Machine-learning estimates

When Ag2PtBr6 (space group R-3) is calculated with ML-r2SCAN+rVV10, the electron effective mass is 1.67 m_e. When C18H20N6O10 (space group C2) is calculated with ML-r2SCAN+rVV10, the electron effective mass is 9.3 m_e. When UPtBaSe$_6$ (space group P$\bar{3}$1c) is calculated with ML-DFT-r2SCAN, the electron effective mass is 12.7 m_e. When Y(CO$_3$)$_3$·6H$_2$O (space group P$\bar{1}$) is calculated with ML-r2SCAN+rVV10, the electron effective mass is 15.3 m_e. We ran ML-DFT-r2SCAN on Y$_3$LaN$_{12}$ (space group I4/mcm) and found that its electron effective mass is 1.12 m_e. When MnPdPt2O6 (space group R3) is calculated with ML-r2SCAN+U, the electron effective mass is 2.44 m_e. When MoO$_5$Se (space group P$\bar{1}$) is calculated with ML-r2SCAN+rVV10, the electron effective mass is 1.75 m_e. We ran ML-DFT-r2SCAN on C$_{14}$H$_{18}$BrNO$_3$ (space group P$\bar{1}$) and found that its electron effective mass is 8.4 m_e. We ran ML-r2SCAN+rVV10 on C$_{15}$H$_{12}$N$_6$OGeSe$_2$ (space group P$\bar{1}$) and found that its electron effective mass is 4.5 m_e. When C18H15ClF2O2 (space group P-1) is calculated with ML-r2SCAN+rVV10, the electron effective mass is 8.2 m_e. When TaHgO3F (space group C2/m) is calculated with ML-DFT-r2SCAN, the electron effective mass is 0.65 m_e. We ran ML-DFT-r2SCAN on CuLiK$_2$O$_2$ (space group C2/c) and found that its electron effective mass is 0.85 m_e. We ran ML-r2SCAN+rVV10 on TiO(NO3)2 (space group P-421c) and found that its electron effective mass is 4.2 m_e. We ran ML-DFT-r2SCAN on CaPd(PO4)2 (space group P-1) and found that its electron effective mass is 3.8 m_e. When KSrSnSbPb$_2$S$_7$ (space group C2/m) is calculated with ML-r2SCAN+rVV10, the electron effective mass is 0.40 m_e. We ran ML-DFT-r2SCAN on Ag$_3$SbTe$_3$ (space group Pnma) and found that its electron effective mass is 0.37 m_e. We ran ML-DFT-r2SCAN on chalcopyrite MgGeSb$_2$ and found that its electron effective mass is 0.186 m_e. We ran ML-DFT-r2SCAN on Sc$_6$SeO$_{12}$ (space group R$\bar{3}$) and found that its electron effective mass is 1.84 m_e. When CsSbO(OH)4 (space group P-1) is calculated with ML-DFT-r2SCAN, the electron effective mass is 0.51 m_e. When RhCrF$_6$ (space group C2) is calculated with ML-DFT-r2SCAN, the electron effective mass is 2.50 m_e. We ran ML-r2SCAN+rVV10 on BiCaLiBr$_6$ (space group P$\bar{3}$1c) and found that its electron effective mass is 1.21 m_e. When YTlGeCl$_6$ (space group P312) is calculated with ML-r2SCAN+rVV10, the electron effective mass is 1.75 m_e. We ran ML-DFT-r2SCAN on Mo$_4$CuMgNa$_2$O$_{15}$ (space group P$\bar{1}$) and found that its electron effective mass is 23.4 m_e. We ran ML-r2SCAN+rVV10 on Si7H6S5 (space group P-1) and found that its electron effective mass is 1.25 m_e.